# Properties predicted by machine learning for real and hypothetical materials (not first-principles results)

When the (100) surface of Ta2O5 [C2/c] (from the bulk band edges) is calculated with ML-DFT-r2SCAN, the ionization potential is 8.17 eV. When Tm₂(Ge₂O₄)₃·6H₂O(-1 2 1) surface [P-1, no. 2] (from the bulk band edges) is calculated with ML-DFT-HSE06 (remark: 4f levels left out), the ionization potential is 7.00 eV. When BeGa₂GeAs₄(1 0 1) surface [I-4, no. 82] (from the bulk band edges) is calculated with ML-r2SCAN+rVV10, the ionization potential is 4.95 eV. We ran ML-DFT-HSE06 on Sr₆CaZr(BO₃)₆(3-2-12) surface [R-3, no. 148] (from the bulk band edges) and found that its ionization potential is 7.13 eV. We ran ML-DFT-r2SCAN on RhAsS(1 0 0) surface [P2₁3, no. 198] (from the bulk band edges) and found that its ionization potential is 5.74 eV. We ran ML-r2SCAN+U on the (0 1 0) face of nickel vanadium oxide Ni₂V₃O₈ [P-1, no. 2] (from the bulk band edges) and found that its ionization potential is 5.70 eV. We ran ML-r2SCAN+rVV10 on the (130) surface of Sr4PbSe5 [I4] (from the bulk band edges) and found that its ionization potential is 4.70 eV. We ran ML-DFT-HSE06 on the (1 0 0) face of copper zinc gallium sulfide CuZnGaS₃ [P-4, no. 81] (from the bulk band edges) and found that its ionization potential is 6.13 eV. When the (01-12) face of scandium sulfide Sc₂S₃ [R-3c, no. 167] (from the bulk band edges) is calculated with ML-DFT-r2SCAN, the ionization potential is 5.96 eV. We ran ML-DFT-HSE06 on the (1 0 0) face of sodium samarium oxide NaSmO₂ [I4₁/amd, no. 141] (from the bulk band edges) (remark: 4f levels left out) and found that its ionization potential is 5.31 eV. When CsKSnSeS₂(2 0 1) surface [C2/m, no. 12] (from the bulk band edges) is calculated with ML-r2SCAN+rVV10, the ionization potential is 4.83 eV. When the (0 1 1) face of yttrium bismuth cobalt selenide YBiCo₂Se₅ [P2₁/m, no. 11] (from the bulk band edges) is calculated with ML-DFT-HSE06, the ionization potential is 5.71 eV. We ran ML-DFT-HSE06 on the (010) surface of RuSiO4 [P-1] (from the bulk band edges) and found that its ionization potential is 7.62 eV. When the (011) surface of Ca3GeO [Imma] (from the bulk band edges) is calculated with ML-DFT-r2SCAN, the ionization potential is 3.11 eV. We ran ML-DFT-HSE06 on orthorhombic In₂Mo₃O₁₂(1 0 0) surface (from the bulk band edges) and found that its ionization potential is 9.52 eV. When the (010) surface of CaMnTiN3 [C2/m] (from the bulk band edges) is calculated with ML-DFT-r2SCAN, the ionization potential is 3.52 eV. We ran ML-DFT-r2SCAN on the (100) surface of Ba4Zr3O10 [I4/mmm] (from the bulk band edges) and found that its ionization potential is 4.63 eV. We ran ML-DFT-HSE06 on C₁₉H₁₆N₂(0 0 1) surface [P-1, no. 2] (from the bulk band edges) and found that its ionization potential is 5.38 eV. When La₅As₂O₁₀Br(1 0 0) surface [C2/m, no. 12] (from the bulk band edges) is calculated with ML-DFT-HSE06, the ionization potential is 6.08 eV. When BiAlCO(11-20) surface [P6₃mc, no. 186] (from the bulk band edges) is calculated with ML-DFT-r2SCAN, the ionization potential is 4.45 eV. When the (110) surface of Ba4HfTi2O10 [Cmce] (from the bulk band edges) is calculated with ML-DFT-r2SCAN, the ionization potential is 4.64 eV. When the (0001) face of yttrium aluminum telluride YAl₃Te₆ [P-31c, no. 163] (from the bulk band edges) is calculated with ML-DFT-HSE06, the ionization potential is 5.87 eV. When YSbSe₃(1 0 0) surface [Pnma, no. 62] (from the bulk band edges) is calculated with ML-DFT-r2SCAN, the ionization potential is 5.50 eV. When the (001) surface of LiAl5CdAs2P4 [I212121] (from the bulk band edges) is calculated with ML-DFT-HSE06, the ionization potential is 5.02 eV. When the (0 1 0) face of rubidium lanthanum copper oxide RbLaCuO₃ [C2/m, no. 12] (from the bulk band edges) is calculated with ML-DFT-r2SCAN, the ionization potential is 3.61 eV. When the (0001) face of zinc tin oxide ZnSnO₃ [R-3, no. 148] (from the bulk band edges) is calculated with ML-DFT-r2SCAN, the ionization potential is 7.11 eV. We ran ML-DFT-r2SCAN on the (1 1 1) face of indium titanium oxide InTi₂O₅ [P2/m, no. 10] (from the bulk band edges) and found that its ionization potential is 5.91 eV. We ran ML-DFT-HSE06 on the (0001) surface of YbNaO2 [R-3m] (from the bulk band edges) and found that its ionization potential is 3.26 eV. When Y₅Ga₂Se₆S₆(1 0 2) surface [P-1, no. 2] (from the bulk band edges) is calculated with ML-DFT-r2SCAN, the ionization potential is 5.83 eV. When the (0 1 0) face of calcium yttrium indium oxide CaYInO₄ [Pnma, no. 62] (from the bulk band edges) is calculated with ML-DFT-r2SCAN, the ionization potential is 5.51 eV. When the (0 1 1) face of silver platinum rhodium oxide AgPtRhO₄ [Imma, no. 74] (from the bulk band edges) is calculated with ML-DFT-HSE06, the ionization potential is 5.26 eV. We ran ML-DFT-r2SCAN on Zn₅TeSe₄(1 1 2) surface [I-4m2, no. 119] (from the bulk band edges) and found that its ionization potential is 5.65 eV.